1. TlGd(SO₄)₂ (space group P-3m1): ML-DFT (r2SCAN) estimated Eg (with SOC) 4.6 eV
2. NaGeP (space group P63mc): ML-GW (G₀W₀@r2SCAN) estimated Eg (with SOC) 1.6 eV
3. PbMnOsO₅ (space group C2/c): ML-r2SCAN+U estimated Eg (with SOC) 0.4 eV
4. Ba₃ZnSb₂O₉ (space group P-3m1): ML-DFT (r2SCAN) estimated Eg (with SOC) 0.8 eV